Calculated results with some random noise added

When Bi on Si's site next to a vacancy of Si in silicon is calculated with approximate HSE06 (remark: at or just beyond a band edge in HSE06), the position of the +2/+1 level above the VBM is -0.2 eV.

We ran approximate HSE06 on the Ga-on-Sn substitution and Ga at a site normally held by Sn on neighbouring sites in tetragonal SnO and found that its binding energy (positive if they attract) (Fermi level at the conduction band's bottom) is -0.63 eV.

When one N atom in place of a host O atom paired with La on the Hf sublattice at nearest-neighbour distance in polar orthorhombic HfO2 is calculated with approximate HSE06, the transition level above valence band (+2/+1) is 2.23 eV.

We ran approximate HSE06 on Sn occupying one In site paired with a single Si atom replacing In at nearest-neighbour distance in CuAu-type InGaAs2 (an ordered alloy) and found that its complex binding energy with E_F at the valence band's top is 0.2 eV.

We ran approximate HSE06 on the O interstitial directly beside a vacancy left by a missing Si atom in zinc-blende SiGe (F-43m) (an ordered alloy) (remark: v_Si–O_i(0) can rearrange into a lower defect) and found that its energy released by the reaction v_Si(0) + O_i(0) → v_Si–O_i(0) is 1.09 eV.

We ran approximate r2SCAN on substitutional Sn on the Ti sublattice diffusing with a Ti vacancy in rock-salt TiC (remark: The search reached its limit of time before it had tried every likely hop, so a lower path is likelier than usual; In r2SCAN the search met a form with two or more host atoms on other elements' sites, 4.6 eV under the path's top; The C atoms round a vacancy of Ti can bond to each other in many ways, of which a search meets only some) and found that its rate-limiting migration barrier (in all three dimensions) is 5.82 eV.

When F migration by the interstitial mechanism in NiSi (Pnma) (orthorhombic) is calculated with approximate r2SCAN, the migration barrier (along [0 1 0]) is 0.9 eV.

When a nearest-neighbor pair of an O vacancy and a vacancy on the O site in hafnon (HfSiO4) is calculated with approximate HSE06, the (-2/-3) level measured from the valence band maximum is 6.94 eV.

We ran approximate HSE06 on the 1NN complex of Si at a site normally held by Hf with the Ta-on-Hf substitution in HfZrO4 (Pc) (an ordered alloy) (remark: some electrons of Si_Hf–Ta_Hf(-2) may be the host's own) and found that its transition level above valence band (-1/-2) is 4.96 eV.

We ran approximate HSE06 on an extra, interstitial fluorine atom beside a carbon interstitial in 4H-SiC (remark: the host may rearrange around C_i–F_i(0)) and found that its binding energy associated with C_i(+1) + F_i(-1) → C_i–F_i(0) is 1.89 eV.

We ran approximate HSE06 on one O atom in an interstitial position immediately neighbouring Mg occupying one Si site in β-Si3N4 (remark: Mg_Si–O_i can rearrange into a lower defect) and found that its binding energy (positive if they attract) (Mg_Si(-2) + O_i(0) → Mg_Si–O_i(-2)) is 1.24 eV.

When a nearest-neighbor pair of a missing oxygen atom and nitrogen at an oxygen site in hexagonal La2O3 is calculated with approximate HSE06 (remark: N_O–v_O(+6) has rearranged away from the named sites; N_O–v_O(+6) may not be converged; N_O(+4) may not be converged; a level of N_O–v_O may be missing), the binding energy of the +6 complex is -0.62 eV.